Rough figures, taken from calculations and perturbed at random.

Note that the approximate r2SCAN+rVV10 work of separation per unit area for ε-GaSe(0001) with a cubic PrH2(111) overlayer (remark: this method failed a lab check: work of separation) is 0.2 J/m^2.
Approximate r2SCAN+rVV10 work of separation per unit area for hexagonal BaNiO3(11-20) with a cubic spinel ZnAl2S4(100) overlayer: 0.9 J/m^2.
The short answer is that the approximate r2SCAN+rVV10 work of separation per unit area for tetragonal BaTe3(001) with a tetragonal ThOTe(001) overlayer is 0.59 J/m^2.
Based on approximate r2SCAN+rVV10, the work of separation per unit area for Im-3m Li(111) on P-3m1 HfS2(0001) (remark: this method failed a lab check: work of separation) is estimated at about 1.4 J/m^2.
System: cubic TiPtGe(110) with a pyrochlore Gd2Sn2O7(110) overlayer; functional: approximate r2SCAN+rVV10; work of separation per unit area: 1.84 J/m^2.
Method: approximate r2SCAN+rVV10; property: work of separation per unit area; structure: cubic PbF2(110) with a SiC(110) [F-43m] overlayer; value: 2.08 J/m^2.
Note on inverse perovskite Ti3InN(100) with a C49 HfGe2(010) overlayer: work of separation per unit area with approximate r2SCAN+rVV10 is 3.14 J/m^2.
What does approximate r2SCAN+rVV10 give for the work of separation per unit area of cubic LaMg(100) with a tetragonal Hf3Si2(111) overlayer? about 2.28 J/m^2.
Result for the interface between CuPd(110) and Pb-ended PbTiO3(100) (remark: this method failed a lab check: a work of adhesion's change between two substrates), approximate r2SCAN+rVV10 level, interface separation energy: 1.51 J/m^2.
